Surrogate-model predictions

formula, space group, system, theory, migration barrier [eV]
Sc2O3, Ia-3, "Ca migration by the interstitial mechanism, bixbyite, charge +2", ML-estimated HSE06, 1.8
Au, -, V(Au)-mediated Nb(Au) diffusion, ML-r2SCAN, 0.58
TiO2, I41/amd, "Te migration by the interstitial mechanism, anatase, charge 0", ML-predicted r2SCAN, 1.04
α-quartz SiO2, #154, "S interstitial migration, q = +2", surrogate r2SCAN, 0.93
SnO2, P42/mnm, "C migration by the interstitial mechanism, rutile, charge 0", surrogate r2SCAN, 1.65
ZnTe, -, "V(Zn)-mediated La(Zn) diffusion, q = -1", ML-predicted r2SCAN, 1.67
diamond-cubic C, #227, "Co interstitial migration, q = +2", ML-estimated r2SCAN, 1.06
monoclinic ZrO2, #14, "W interstitial migration, q = +1", surrogate r2SCAN, 2.87
WC-type TaN, #187, V(Ta)-mediated O(Ta) diffusion, ML-predicted r2SCAN, 3.56
Ge, Fd-3m, "vanadium migration by the interstitial mechanism, diamond-cubic, charge 0", ML-estimated HSE06, 0.92
GaN, P63mc, "Cr migration by the interstitial mechanism, wurtzite, charge +2", ML-estimated HSE06, 1.54
GaP, -, "As interstitial migration, q = +2", estimated r2SCAN, 0.96